Estimates, from a fitted model

Columns: ML-estimated linear thermal expansion coefficient [10⁻⁶/K]; ML-estimated highest optical phonon frequency [cm⁻¹]; ML-estimated volume per atom [Å³]; ML-estimated thermal conductivity [W/(m K)]
AlHfPt2: 10.3 260 16.39 16.8
Bi8I2O11: 17.3 584 19.69 1.08
Ga0.8Sr1.2TiO4: 10.0 753 12.03 3.59
HoBS3 [Pnma]: 11.2 850 19.13 1.85
YbH3: 19.8 1538 9.41 5.2
Ge(CrB)2: 10.1 728 9.89 12.0
MnSc2O4: 6.6 653 12.14 7.3
V0.99Co0.01Ti4S8 [C2/m]: 14.6 393 17.45 2.04
Mg0.71Zn0.29WO4: 8.4 925 11.01 3.12
SiReO4: 4.6 1015 10.72 9.8
MnCuSe2: 8.0 235 21.3 6.8
Mg2RhOs5Si2: 7.9 448 13.80 23.3
Cd5As3O12F: 10.0 936 13.41 2.11
AlSi2HW3S12: 10.1 1025 20.5 2.91
Nd0.86Y0.14: 12.6 127 33.8 9.9
Mg(HSe)2: 18.7 2605 19.40 3.59
Gd2SrCuO5: 10.3 668 13.52 2.21
Ni3Ag2: 15.1 261 13.35 64
Fe0.1Mo0.9: 7.1 282 15.18 29.1
NaGaSe2: 20.7 262 24.2 1.62
ScAlTe3: 12.8 355 30.9 1.39
SiSnO4: 4.7 1037 11.61 19.6
Tm0.75Y0.25VO4: 4.8 902 13.07 6.5
NI3: 40.2 793 36.8 1.11
KCr(SiO3)2: 9.5 1050 11.90 4.14
V0.17Mo0.83: 6.1 282 15.16 124
Cu4TeS5 [I4/m]: 15.1 328 17.66 7.7
Zn2CuSbSe4: 10.1 229 23.8 1.67
Mn2.95Fe0.05O4: 9.1 651 10.84 4.39
DyC3I3Cl12: 31.1 1113 30.9 0.82
K2Mg2Mo3O12: 19.9 985 15.92 1.93
NiMnGeO4: 8.3 764 10.87 4.35